Estimates, from a fitted model

ML-estimated lattice constant c [angstroms]
La3NaS7Si (P63) = 6.33
ClLa5Sb3 (P63/mcm) = 7.34
HSbSe2 (R-3m) = 12.10
Zr0.3Ti1.7AlC0.44N0.44 (P63/mmc) = 14.86
Au2P2Y (I4/mmm) = 10.42
SmMgSiH (P4/nmm) = 6.61
Cl2Gd2Si (P-3m1) = 11.57
CCaGa (P6/mmm) = 5.79
SrO3 (P-421m) = 5.07
Ti0.94Al0.06 (P63/mmc) = 7.00
CaF11KZr2 (I41/a) = 13.32
Ni0.87Co1.13ScSbO6 (R3) = 14.67
AgSb2TbZn (P-3m1) = 6.84
EuO4Sb (I41/amd) = 7.41
Sr3N2 (P41212) = 12.49
Ag2Gd2Tl (P4/mbm) = 3.972
Mg2Fe0.8Ru0.2O4 (I4/mmm) = 10.41
Cu3Pd4Ge (I4/mmm) = 6.51
Si3Sr (I4/mmm) = 8.99
CeZn0.56Mg0.24Sb2 (P4/nmm) = 10.07
SrSn2Au2 (I4/mmm) = 11.24
Na3Re2Cl10O (I4/mmm) = 15.56
PbBi0.94Sb0.06O2Br (I4/mmm) = 13.46
Er2Si2Zn (P4/mbm) = 4.229
H5Li3Zn (I4/mcm) = 8.31
Li3Ca0.1Sr0.9MnN3 (R-3) = 10.73
Mn4P2Tb (P42/mnm) = 4.048
K2Pd2PbF8 (R-3m) = 13.55
YGeS (P-62c) = 10.73
NdAgZnAs1.7P0.3 (P-3m1) = 6.99
LaMg3P3 (P63/mmc) = 16.08
Cs3O4Re (P4122) = 8.75